Neural-network predictions for possibly hypothetical materials.

According to ML-HSE06, a (001)-oriented surface of KNa2YO3 (space group Pnma, no. 62) (from the bulk band edges) has an IP of 3.43 eV.